This document contains no calculations or measurements, only machine-learned estimates of what each named method would give. Some random noise has been added.

The surrogate DFT-HSE06 binding energy (positive if they attract) (between neutral defects) for the tantalum-scandium pair (Ta<sub>i</sub>–Sc<sub>i</sub>) in monoclinic hafnia (#14) is about -0.6 eV.
Next is a Ni–Si defect pair (Niᵢ–Si(Al)) in θ-Al₂O₃, where surrogate DFT-HSE06 puts the binding energy (positive if they attract) (between neutral defects) at about 0.71 eV.
For the binding energy (neutral pair from neutral constituents, positive = bound) of the complex formed by Pt in an interstitial position and Zn in an interstitial position in α-quartz GeO2, surrogate DFT-HSE06 yields 1.48 eV.
Next is Br on As's site next to Y on In's site in CuAu-I ordered InGaAs2 (P-4m2, an ordered alloy), where surrogate DFT-HSE06 puts the pairing energy (> 0 is attractive) for neutral defects at 0.53 eV.
For the (Nb(W) + Nb(i)) complex in 2H-WS2, the complex binding energy (neutral defects, positive = bound) at the surrogate DFT-HSE06 level of theory is 1.64 eV.
With surrogate DFT-HSE06, the pair binding energy for neutral pair from neutral constituents (isolated defects minus complex) for the Nᵢ–W(Ga) complex in gallium mononitride is about 2.0 eV.
The entry for a palladium interstitial defect neighboring a tungsten interstitial defect in HfO₂ (hafnium(IV) oxide) (Pca2₁) records the surrogate DFT-HSE06 Eb (energy cost of separating the pair) for neutral pair from neutral constituents as about 1.2 eV.
Our surrogate DFT-HSE06 estimate of the binding energy (positive if they attract) (between neutral defects) for a defect pair of rhenium substituting for boron and the carbon interstitial in cubic BAs is 1.96 eV.
For substitutional Nb on the Sn site complexed with Hf at an interstitial site in α-SnO, the pair binding energy (positive means attraction) for neutral defects at the surrogate DFT-HSE06 level of theory is 0.0 eV.
With the surrogate DFT-HSE06 functional, the pairing energy for neutral defects (energy released on pairing) for the Y-Al pair (Y_Cu–Al_i) in Cu2O (Pn-3m) works out to 0.9 eV.
For the pairing energy (energy cost of separating the pair) for neutral pair from neutral constituents for F on O's site next to interstitial vanadium in α-Al2O3 (R-3c), the surrogate DFT-HSE06 value is -0.5 eV.
For the Eb (> 0 is attractive) for neutral pair from neutral constituents for the Na_{Zn}–O_{S} complex in zinc-blende ZnS (F-43m, no. 216), the surrogate DFT-HSE06 value is about 1.4 eV.
According to surrogate DFT-HSE06, the Eb (positive if bound) for neutral pair from neutral constituents for a defect pair of an interstitial vanadium atom and Ta replacing Zn in ZnTe (F4̄3m) equals about 2.63 eV.
Applied to single-layer MoS$_{2}$ with one chromium atom adsorbed on the sheet sitting right next to germanium occupying one Mo site, surrogate DFT-HSE06 gives the binding energy (separated minus paired, all defects neutral) as 4.05 eV.
As for a defect pair of a Li interstitial and a substitutional Al impurity at the Ca site in cubic CaF2, the binding energy Eb for neutral defects (positive if bound) with surrogate DFT-HSE06 comes out at 1.3 eV.
